Estimates from a network trained on simulations for known or invented materials (not calculations)

formula, space group, functional, spin polarization ratio at the Fermi level [%]
V2LiMn, "Fm-3m, no. 225", ML-DFT (r2SCAN), 1